Estimated by a model fitted to DFT

monoclinic TiO (001)/trigonal Sm2O2S (01-11) by ML-estimated r²SCAN+rVV10 (remark: this method failed a lab check: work of separation) → ideal work of separation (W_sep) 2.16 J m-2
rhombohedral KTbS2 (10-14)/cubic BaSnO3 (110) by ML-estimated r²SCAN+rVV10 → ideal work of separation (W_sep) 0.88 J m-2
hexagonal Ta3AlC2 (0001)/pyrite-type PdSb2 (111) by ML-estimated r²SCAN+rVV10 → ideal work of separation (W_sep) 3.33 J m-2
bcc Ta (110)/tetragonal TaMoN (001) by ML-estimated r²SCAN+rVV10 → ideal work of separation (W_sep) 3.05 J m-2
Cmce Ga(100) on Pm-3m MgPd(110) by ML-estimated r²SCAN+rVV10 → ideal work of separation (W_sep) 1.99 J m-2
orthorhombic ZrTe5 (010)/rhombohedral KErS2 (0001) by ML-estimated r²SCAN+rVV10 (remark: this method failed a lab check: work of separation) → ideal work of separation (W_sep) 0.31 J m-2
Pm-3m ErMg(100) on F-43m LiAlSi(100) by ML-estimated r²SCAN+rVV10 (remark: this method failed a lab check: work of separation) → ideal work of separation (W_sep) 2.59 J m-2
hexagonal Hf (10-11)/hexagonal NiSb (10-11) by ML-estimated r²SCAN+rVV10 → ideal work of separation (W_sep) 3.76 J m-2
Pm-3m YPd3(100) on Fm-3m ThO2(111) by ML-estimated r²SCAN+rVV10 (remark: this method failed a lab check: work of separation) → ideal work of separation (W_sep) 1.05 J m-2
cubic BaNbO3 (100)/cubic ZnGa2O4 (100) by ML-estimated r²SCAN+rVV10 (remark: this method failed a lab check: work of separation) → ideal work of separation (W_sep) 3.13 J m-2
Cu3Au (111)/B-terminated NbB2 (0001) stack by ML-estimated r²SCAN+rVV10 (remark: this method has passed no lab check, and failed one on pairs that react) → separation work 3.07 J m-2
Pm-3m Ni3Si(110) on I41md NbP(001) by ML-estimated r²SCAN+rVV10 → ideal work of separation (W_sep) 5.23 J m-2
orthorhombic TlI (001)/monoclinic As2Te3 (001) by ML-estimated r²SCAN+rVV10 → ideal work of separation (W_sep) 0.28 J m-2
Fd-3m YPt2(110) on F-43m GaN(110) by ML-estimated r²SCAN+rVV10 (remark: this method failed a lab check: work of separation) → ideal work of separation (W_sep) 2.61 J m-2
P4/nmm InBi(001) on Fm-3m ThP(100) by ML-estimated r²SCAN+rVV10 → ideal work of separation (W_sep) 0.72 J m-2
tetragonal Ta5Ge3 (110)/orthorhombic Sr2SnS4 (010) by ML-estimated r²SCAN+rVV10 (remark: this method failed a lab check: work of separation) → ideal work of separation (W_sep) 1.96 J m-2